Estimated by a model fitted to DFT

Task: estimate the estimated DFT-HSE06 result for a complex of W incorporated on the Si sublattice and Ni incorporated on the C sublattice (WSi–NiC) in 4H-CSi.
Answer: complex binding energy for Ni_C (q = 0) + W_Si (q = +1) → (Ni_C-W_Si) (q = +1) (positive if bound) 1.71 eV

Q: What does surrogate DFT-HSE06 give for a complex of Mo incorporated on the W sublattice and F incorporated on the S sublattice (MoW–FS) in 2H-S2W?
A: The complex binding energy for neutral pair from neutral constituents (positive if bound) is 0.06 eV.

Q: What does ML-estimated DFT-HSE06 give for a complex of Y incorporated on the Ge sublattice and Br incorporated on the O sublattice (YGe–BrO) in α-quartz GeO2 [P3121]?
A: The complex binding energy for EF = Ev + Eg/2 (positive if bound) is 1.36 eV.

Task: estimate the ML-estimated DFT-HSE06 result for As on Si's site next to interstitial Mn in diamond cubic Si [Fd-3m].
Answer: complex binding energy for EF = Ev + Eg/2 (positive if bound) -0.3 eV